Estimated by a model fitted to DFT

Q: What does ML-predicted r²SCAN+rVV10 give for CsCl-type NdHg (110)/orthorhombic ZrGe<sub>2</sub> (021)?
A: The work per unit area to separate the interface into two free surfaces is 2.04 J m-2.

Task: estimate the ML-predicted r²SCAN+rVV10 result for Pnma NiGe(001) on Pnnm PtGe2(101).
Answer: work per unit area to separate the interface into two free surfaces 2.05 J m-2